Estimates from a network trained on simulations for known or invented materials (not calculations):

formula	symmetry	system	theory	remark	result
Zn0.0625Cd0.9375Se/In0.125Al0.875As0.375Sb0.625 on GaSb(001)	-	-	ML-HSE06 with spin–orbit coupling	this method failed a lab check	CBO (In₀.₁₂₅Al₀.₈₇₅As₀.₃₇₅Sb₀.₆₂₅ relative to Zn₀.₀₆₂₅Cd₀.₉₃₇₅Se) 1.07 eV
a-(Ga₀.₈₁Al₀.₁₉)₂O₃	-	-	an ML model of a learned potential	-	density (d) 4.06 g/cm^3
amorphous silicon aluminum yttrium oxynitride (Al/(Si+Al+Y) = 0.47, Y/(Si+Al+Y) = 0.04, N/(N+O) = 0.09)	-	-	ML-r2SCAN	a learned potential made the glass	formation energy -2.84 eV per atom
ZnPt₅P	P4/mmm, no. 123	-	ML-PBEsol	-	intrinsic resistivity at 300 K 21.9 μΩ cm
C₁₆H₆O₁₀Sb₂	I4₁22, no. 98	-	ML-r²SCAN+rVV10	-	bulk modulus 26.5 GPa
Ga₈SbAs₇	F4̄3m, no. 216	vanadium atom occupying a gallium lattice site	ML-DD-RSH-CAM	further charges may be stable	E(-/0) - E_VBM 0.91 eV
BaCdGeS4	Fdd2	-	ML-HSE06 with spin-orbit coupling where it matters, over all directions	-	average electron effective mass 0.64 mₑ
AgGa₂H₃(105)	P4/nmm, no. 129	-	ML-r2SCAN	-	surface energy 0.22 J/m²
ZnB₂Se₄(001)	I4̄, no. 82	-	ML-r2SCAN	-	surface energy 0.54 J/m²
Pd₅Ge(110)	C2/m, no. 12	-	ML-r2SCAN	-	surface energy 1.50 J/m²
Zr5GePb2	I4/mcm	neutral Pb vacancy, Pb-rich	ML-r2SCAN	-	E_form 3.17 eV
Ti(0001) coating on spinel-structured MgAl₂O₄(001)	-	-	ML-r²SCAN+rVV10 with HSE06 band edges	-	n-type barrier height 2.18 eV